ML-r2SCAN meta-GGA predicts that an amorphous SiO2/HfO2 stack with an oxide layer whose cations are 50% indium and 50% niobium (remark: a learned potential made the glass; this method failed a lab check; the HfO2 is largely crystalline) has a threshold shift of -0.139 V. ML-r2SCAN meta-GGA gives an amorphous SiO2/HfO2 stack with an oxide layer whose cations are 75% lutetium and 25% boron (remark: a learned potential made the glass; this method failed a lab check; the HfO2 is largely crystalline) a threshold shift of -0.204 V. ML-r2SCAN meta-GGA predicts that an amorphous SiO2/HfO2 stack with an oxide layer whose cations are 75% boron and 25% sodium (remark: a learned potential made the glass; this method failed a lab check; the HfO2 is largely crystalline) has a threshold shift of -0.791 V. ML-r2SCAN meta-GGA gives amorphous SiO2/HfO2 with an oxide layer of 75% La and 25% Ag (remark: a learned potential made the glass; this method failed a lab check; the HfO2 is largely crystalline) a threshold shift of -0.815 V. ML-r2SCAN meta-GGA gives amorphous SiO2/HfO2 with an oxide layer of 75% Li and 25% Ge (remark: a learned potential made the glass; this method failed a lab check; the HfO2 is largely crystalline) a threshold shift of -0.713 V. ML-r2SCAN meta-GGA predicts that amorphous SiO2/HfO2 with an oxide layer of 75% Be and 25% Gd (remark: a learned potential made the glass; this method failed a lab check; the HfO2 is largely crystalline) has a threshold shift of -0.089 V. ML-r2SCAN meta-GGA predicts that amorphous SiO2/HfO2 with an oxide layer of 75% Pm and 25% In (remark: a learned potential made the glass; this method failed a lab check; the HfO2 is largely crystalline) has a threshold shift of -0.462 V. ML-r2SCAN meta-GGA predicts that an amorphous SiO2/HfO2 stack with an oxide layer whose cations are 75% carbon and 25% calcium (remark: a learned potential made the glass; this method failed a lab check; the HfO2 is largely crystalline) has a threshold shift of -0.742 V. ML-r2SCAN meta-GGA gives amorphous SiO2/HfO2 with an oxide layer of 50% Sc and 50% Rb (remark: a learned potential made the glass; this method failed a lab check; the HfO2 is largely crystalline) a threshold shift of -1.118 V. ML-r2SCAN meta-GGA gives amorphous SiO2/HfO2 with an oxide layer of 75% Ho and 25% Mg (remark: a learned potential made the glass; this method failed a lab check; the HfO2 is largely crystalline) a threshold shift of -0.348 V. ML-r2SCAN meta-GGA predicts that an amorphous SiO2/HfO2 stack with a layer of indium oxide (remark: a learned potential made the glass; this method failed a lab check; the HfO2 is largely crystalline) has a threshold shift of -0.168 V. ML-r2SCAN meta-GGA predicts that an amorphous SiO2/HfO2 stack with an oxide layer whose cations are 75% strontium and 25% thallium (remark: a learned potential made the glass; this method failed a lab check; the HfO2 is largely crystalline) has a threshold shift of -1.190 V. ML-r2SCAN meta-GGA gives an amorphous SiO2/HfO2 stack with an oxide layer whose cations are 75% scandium and 25% strontium (remark: a learned potential made the glass; this method failed a lab check; the HfO2 is largely crystalline) a threshold shift of -0.453 V. ML-r2SCAN meta-GGA gives an amorphous SiO2/HfO2 stack with an oxide layer whose cations are 50% lutetium and 50% lanthanum (remark: a learned potential made the glass; this method failed a lab check; the HfO2 is largely crystalline) a threshold shift of -0.449 V. ML-r2SCAN meta-GGA gives an amorphous SiO2/HfO2 stack with an oxide layer whose cations are 75% bismuth and 25% niobium (remark: a learned potential made the glass; this method failed a lab check; the HfO2 is largely crystalline) a threshold shift of -0.576 V. ML-r2SCAN meta-GGA predicts that an amorphous SiO2/HfO2 stack with a layer of actinium oxide (remark: a learned potential made the glass; this method failed a lab check; the HfO2 is largely crystalline) has a threshold shift of -0.599 V. ML-r2SCAN meta-GGA predicts that an amorphous SiO2/HfO2 stack with an oxide layer whose cations are 75% ytterbium and 25% holmium (remark: a learned potential made the glass; this method failed a lab check; the HfO2 is largely crystalline) has a threshold shift of -0.289 V. ML-r2SCAN meta-GGA gives amorphous SiO2/HfO2 with an oxide layer of 50% Ag and 50% Tm (remark: a learned potential made the glass; this method failed a lab check; the HfO2 is largely crystalline) a threshold shift of -0.814 V. ML-r2SCAN meta-GGA predicts that amorphous SiO2/HfO2 with an oxide layer of 75% Y and 25% V (remark: a learned potential made the glass; this method failed a lab check; the HfO2 is largely crystalline) has a threshold shift of -0.314 V. ML-r2SCAN meta-GGA predicts that an amorphous SiO2/HfO2 stack with an oxide layer whose cations are 50% lithium and 50% thallium (remark: a learned potential made the glass; this method failed a lab check; the HfO2 is largely crystalline) has a threshold shift of -1.087 V. ML-r2SCAN meta-GGA predicts that an amorphous SiO2/HfO2 stack with an oxide layer whose cations are 75% yttrium and 25% tungsten (remark: a learned potential made the glass; this method failed a lab check; the HfO2 is largely crystalline) has a threshold shift of -0.298 V. ML-r2SCAN meta-GGA predicts that an amorphous SiO2/HfO2 stack with an oxide layer whose cations are 50% barium and 50% thorium (remark: a learned potential made the glass; this method failed a lab check; the HfO2 is largely crystalline) has a threshold shift of -0.938 V. ML-r2SCAN meta-GGA gives an amorphous SiO2/HfO2 stack with an oxide layer whose cations are 75% sodium and 25% phosphorus (remark: a learned potential made the glass; this method failed a lab check; the HfO2 is largely crystalline) a threshold shift of -1.279 V. ML-r2SCAN meta-GGA gives an amorphous SiO2/HfO2 stack with an oxide layer whose cations are 75% tungsten and 25% magnesium (remark: a learned potential made the glass; this method failed a lab check; the HfO2 is largely crystalline) a threshold shift of -0.194 V. ML-r2SCAN meta-GGA gives an amorphous SiO2/HfO2 stack with an oxide layer whose cations are 50% barium and 50% tungsten (remark: a learned potential made the glass; this method failed a lab check; the HfO2 is largely crystalline) a threshold shift of -0.815 V. ML-r2SCAN meta-GGA predicts that an amorphous SiO2/HfO2 stack with an oxide layer whose cations are 75% thallium and 25% lanthanum (remark: a learned potential made the glass; this method failed a lab check; the HfO2 is largely crystalline) has a threshold shift of -1.061 V. ML-r2SCAN meta-GGA gives an amorphous SiO2/HfO2 stack with an oxide layer whose cations are 75% zirconium and 25% niobium (remark: a learned potential made the glass; this method failed a lab check; the HfO2 is largely crystalline) a threshold shift of -0.087 V. ML-r2SCAN meta-GGA gives an amorphous SiO2/HfO2 stack with an oxide layer whose cations are 75% vanadium and 25% lutetium (remark: a learned potential made the glass; this method failed a lab check; the HfO2 is largely crystalline) a threshold shift of -0.147 V. ML-r2SCAN meta-GGA predicts that an amorphous SiO2/HfO2 stack with an oxide layer whose cations are 75% indium and 25% europium (remark: a learned potential made the glass; this method failed a lab check; the HfO2 is largely crystalline) has a threshold shift of -0.225 V. ML-r2SCAN meta-GGA gives an amorphous SiO2/HfO2 stack with an oxide layer whose cations are 50% polonium and 50% radium (remark: a learned potential made the glass; this method failed a lab check; the HfO2 is largely crystalline) a threshold shift of -1.317 V. ML-r2SCAN meta-GGA predicts that an amorphous SiO2/HfO2 stack with an oxide layer whose cations are 75% tantalum and 25% praseodymium (remark: a learned potential made the glass; this method failed a lab check; the HfO2 is largely crystalline) has a threshold shift of -0.241 V. ML-r2SCAN meta-GGA gives amorphous SiO2/HfO2 with an oxide layer of 75% P and 25% Tl (remark: a learned potential made the glass; this method failed a lab check; the HfO2 is largely crystalline) a threshold shift of -0.810 V.